At the ML-r2SCAN+rVV10 with HSE06 band edges level, potassium iodide (100) [Fm-3m] on a zirconia(001) [P42/nmc] substrate shows a conduction offset (film less substrate) of 1.07 eV.
At the ML-r2SCAN+rVV10 with HSE06 band edges level, cadmium tin arsenide (110) [I-42d] on a gallium oxide (100) [C2/m] substrate shows a conduction offset (film less substrate) of -1.00 eV.
According to ML-r2SCAN+rVV10 with HSE06 band edges, bismuth selenide (0001) [R-3m] on a Cu2CdSnTe4(101) [I-42m] substrate has a conduction offset (film less substrate) of -1.02 eV.
According to ML-r2SCAN+rVV10 with HSE06 band edges, hafnium trisulfide (001) [P21/m] on a gallium nitride (110) [F-43m] substrate, coincidence cell 2 has a conduction offset (film less substrate) of -1.58 eV.
At the ML-r2SCAN+rVV10 with HSE06 band edges level, antimony selenide (100) [Pnma] on a niobium diselenide (0001) [P63/mmc] substrate, coincidence cell 2 shows a conduction offset (film less substrate) of 0.59 eV.
At the ML-r2SCAN+rVV10 with HSE06 band edges level, Pnma P2O5(100) on P63/mmc MoTe2(0001) shows a conduction offset (film less substrate) of 0.46 eV.
According to ML-r2SCAN+rVV10 with HSE06 band edges, Imma Ca3GeO(110) on Fm-3m RbH(110) has a conduction offset (film less substrate) of 0.18 eV.
According to ML-r2SCAN+rVV10 with HSE06 band edges, yttrium oxyfluoride (01-12) [R-3m] on a distrontium silicide (001) [Pnma] substrate has a conduction offset (film less substrate) of 0.71 eV.
At the ML-r2SCAN+rVV10 with HSE06 band edges level, antimony telluride (0001) [R-3m] on a gallium nitride (11-20) [P63mc] substrate, coincidence cell 2 shows a conduction offset (film less substrate) of -1.79 eV.
According to ML-r2SCAN+rVV10 with HSE06 band edges, barium orthostannate (001) [I4/mmm] on a tin dioxide (110) [P42/mnm] substrate, coincidence cell 3 has a conduction offset (film less substrate) of 3.56 eV.
According to ML-r2SCAN+rVV10 with HSE06 band edges, strontium molybdate (001) [I41/a] on a silicon(100) [Fd-3m] substrate, coincidence cell 2 has a conduction offset (film less substrate) of -0.13 eV.
At the ML-r2SCAN+rVV10 with HSE06 band edges level, magnesium boron nitride (10-10) [P63/mmc] on a zirconium silicate (100) [I41/amd] substrate shows a conduction offset (film less substrate) of -0.69 eV.